Compound & Space group & Functional & Heat of formation [eV per atom] \\
\hline
Mg2HfGeO6 & R3 & ML-r2SCAN & -2.9 \\